| Formula | Functional | Remark | Φ<sub>Bn</sub> [eV] |
|---|---|---|---|
| Ti<sub>3</sub>AlN(100) on Bi<sub>2</sub>SiO<sub>5</sub>(110) | ML-r2SCAN+rVV10 with HSE06 band edges | this method failed a lab check | 0.7 |
| Ag(100) on InSe(0001) (P6<sub>3</sub>/mmc) | ML-r2SCAN+rVV10 with HSE06 band edges | this method failed a lab check | -0.3 |